# Properties predicted by machine learning for real and hypothetical materials

## Zn₃Ga₂Sb₂Te₃ (C2, No. 5)
ML-r2SCAN results
ε∞ (r2SCAN): 11

## TlReO4 (I41/a)
ML-HSE06 results
electronic dielectric constant: 3.5

## KNa₂AgO₂ (I4₁/a, No. 88)
ML-r2SCAN results
electronic dielectric constant: 3.3

## Cs3Na2NpF12 (C2/m)
ML-r2SCAN results
electronic dielectric constant: 2.4

## CaCuF₄ (Pnc2, No. 30)
ML-r2SCAN results
electronic dielectric constant: 2.5

## Ba₂AlBiS₅ (Pnma, No. 62)
ML-r2SCAN results
ε∞ (r2SCAN): 5.3

## Cd4SiGeSe4S4 (P-1)
ML-HSE06 results
electronic dielectric constant: 5.6

## Cs₃AsO₄ (Pnma, No. 62)
ML-HSE06, on the structure from r²SCAN results
HSE06 electronic dielectric constant: 2.7

## MgSb₂S₄ (R-3m, No. 166)
ML-HSE06 results
electronic dielectric constant: 10

## Mg12Sn3Te5Se10 (P-1)
ML-HSE06, on the structure from r²SCAN+rVV10 results
electronic dielectric constant: 7.7

## MgSc₂In₂Au₂S₈ (P1, No. 1)
ML-r2SCAN results
ε∞ (r2SCAN): 7.1

## Y7Nb2NiGeO13 (P21/m)
ML-HSE06 results
electronic dielectric constant: 5.9

## NaLiY2Mo4O16 (P21)
ML-HSE06 results
electronic dielectric constant: 3.6

## Bi₂GeO₅ (Pnma, No. 62)
ML-r²SCANh results
electronic dielectric constant: 4.7

## TiGe₂O₆ (C2/c, No. 15)
ML-HSE06 results
electronic dielectric constant: 3.5

## Ti₃SnO₈ (P6₃mc, No. 186)
ML-HSE06 results
electronic dielectric constant: 4.9

## GaAuO₃ (C2/c, No. 15)
ML-r²SCAN+U and HSE06 results
electronic dielectric constant: 4.8

## C₁₇H₁₃N₃O₆ (P-1, No. 2)
ML-HSE06 results
electronic dielectric constant: 3.1

## SnP₂Se₆ (R3, No. 146)
ML-r2SCAN results
ε∞ (r2SCAN): 8

## Mn₂ZrF₈ (C2/m, No. 12)
ML-PBEsol+U results
electronic dielectric constant: 2.5

## AgCuIn2Se4 (Cm)
ML-r2SCAN results
ε∞ (r2SCAN): 11

## Cu3Co4O9 (R32)
ML-r²SCAN0 results
electronic dielectric constant: 6.0

## K2LiZn9GaAs8 (Pmn21)
ML-r2SCAN results
ε∞ (r2SCAN): 12

## SmMn₂VH₂SO₉ (C2/c, No. 15)
ML-HSE06 results
electronic dielectric constant: 3.4